Surrogate-model predictions

Compound	Symmetry	System	Method	Remark	Result
wurtzite GaN	-	single C atom replacing Ga immediately neighbouring the La_Ga substitutional defect	ML-HSE06	shallow levels aren't counted	+2/+1 level, VBM-referenced 0.33 eV
diamond cubic Si	-	Au at a site normally held by Si next to substitutional Sn on the Si site	ML-HSE06	shallow levels aren't counted	thermodynamic charge transition level (0/-1) from the valence band 0.67 eV
4H-SiC	P63mc	Au_Si substitution paired with a Cr_i interstitial	ML-HSE06	shallow levels aren't counted	transition level for -1/-2 relative to the VBM 2.81 eV
ferroelectric orthorhombic HfO2	-	Ba_Hf-Ta_Hf complex	ML-estimated HSE06	shallow levels aren't counted	ε(-2/-3) above the valence band maximum 5.47 eV
low quartz (silicon dioxide)	-	complex formed by vanadium in an interstitial position and Si-site Cd	ML-HSE06	shallow levels aren't counted	charge-state transition level (0/-) referenced to the VBM 3.84 eV
theta-Al2O3	-	one P atom in place of a host Al atom in the first coordination shell of Ag substituting for Al	ML-estimated HSE06	shallow levels aren't counted	position of the +1/0 level above the VBM 1.42 eV